Rough figures, taken from calculations and perturbed at random

## 2H-WSe2 (P63/mmc), single P atom replacing Se directly beside O occupying one Se site
approximate HSE06 results
binding energy for all-neutral constituents: 0.13 eV

## m-HfO2, Ta_Hf-N_i pair
approximate HSE06 results
remark: Ta_Hf–N_i can rearrange into a lower defect; N_i can rearrange into a lower defect
fixed-charge binding energy for Ta_Hf(+1) + N_i(+1) → Ta_Hf–N_i(+2): -0.33 eV

## beta-Si3N4, single C atom replacing N paired with the O-on-N substitution at nearest-neighbour distance
approximate HSE06 results
binding energy (positive if they attract) (C_N(-1) + O_N(+1) → C_N–O_N(0)): 0.76 eV

## theta-Al2O3 (C2/m), empty O lattice site paired with an empty O lattice site at nearest-neighbour distance
approximate HSE06 results
charge-neutral pair binding energy: -0.04 eV

## zinc-blende GaP, single N atom replacing P in the first coordination shell of Zn at a site normally held by Ga
approximate HSE06 results
binding energy for all-neutral constituents: 0.06 eV

## wurtzite GaN, complex of substitutional C on the N sublattice and a Mg_Ga substitution
approximate HSE06 results
complex binding energy, C_N(-1) + Mg_Ga(-1) → C_N–Mg_Ga(-2): -1.04 eV

## bixbyite In2O3, Ge on In's site next to interstitial F
approximate HSE06 results
remark: Ge_In–F_i can rearrange into a lower defect; F_i can rearrange into a lower defect
binding energy (positive if they attract) (Ge_In(+1) + F_i(-1) → Ge_In–F_i(0)): 0.25 eV

## 4H-SiC (P63mc), Ge on the Si sublattice as a nearest neighbour of a single S atom replacing C
approximate HSE06 results
stabilization energy of the pair in Ge_Si(0) + S_C(+1) → Ge_Si–S_C(+1): -0.09 eV